Surrogate-model predictions

We ran surrogate HSE on vanadium incorporated on the Si sublattice complexed with Ag incorporated on the Si sublattice in 4H-silicon carbide (space group P63mc, #186) and found that its binding energy (positive if they attract) (Ag_Si(-1) + vanadium_Si(+1) → Ag_Si–vanadium_Si(0)) is 0.99 eV. We ran ML-predicted HSE on Sc incorporated on the Al sublattice complexed with antisite N on the Al sublattice in wurtzite aluminum nitride (space group P63mc, #186) (remark: shallow levels aren't counted) and found that its transition level above valence band (+2/+1) is 1.13 eV. When Sc incorporated on the Al sublattice complexed with I incorporated on the O sublattice in corundum (aluminum oxide) is calculated with ML-HSE, the binding energy (positive if they attract) (I_O(-1) + Sc_Al(-1) → I_O–Sc_Al(-2)) is 1.28 eV. We ran estimated HSE on W on Hf's site next to interstitial Hf in monoclinic HfO2 (space group P21/c) (remark: shallow levels aren't counted) and found that its transition level above valence band (-2/-4) is 5.67 eV. We ran ML-predicted HSE on Re incorporated on the Ga sublattice complexed with antisite As on the Ga sublattice in zinc-blende gallium(III) arsenide (space group F-43m, #216) and found that its binding energy (positive if they attract) (As_Ga(0) + Re_Ga(0) → As_Ga–Re_Ga(0)) is 0.34 eV. When C at an interstitial site complexed with Ta incorporated on the Sn sublattice in rutile stannic oxide (space group P42/mnm, #136) is calculated with ML-estimated HSE, the binding energy (positive if they attract) (Ta_Sn(+1) + C_i(0) → Ta_Sn–C_i(+1)) is 0.54 eV. We ran surrogate HSE on Be at an interstitial site complexed with C incorporated on the O sublattice in tetragonal hafnium orthosilicate (space group I41/amd, #141) (remark: shallow levels aren't counted) and found that its transition level above valence band (0/-2) is 6.46 eV. We ran surrogate HSE on a Sb substitutional complexed with a Co substitutional in silicon-I and found that its binding energy (positive if they attract) (Co_Si(0) + Sb_Si(+1) → Co_Si–Sb_Si(+1)) is 0.26 eV. We ran estimated HSE on N incorporated on the O sublattice complexed with Ca incorporated on the Zn sublattice in B4 zinc(II) oxide (remark: shallow levels aren't counted) and found that its transition level above valence band (+3/0) is 0.52 eV. We ran ML-HSE on Cu at an interstitial site complexed with Re incorporated on the W sublattice in 2H-tungsten diselenide and found that its binding energy (positive if they attract) (Re_W(0) + Cu_i(0) → Re_W–Cu_i(0)) is 0.52 eV. We ran surrogate HSE on a Ga self-interstitial complexed with a Ga self-interstitial in β-gallium(III) oxide and found that its binding energy (positive if they attract) (Ga_i(+1) + Ga_i(+1) + 2 e⁻ → Ga_i–Ga_i(0)) is 0.69 eV. When C at an interstitial site complexed with Zn incorporated on the B sublattice in hexagonal boron nitride is calculated with ML-predicted HSE (remark: shallow levels aren't counted), the transition level above valence band (+1/0) is 2.01 eV.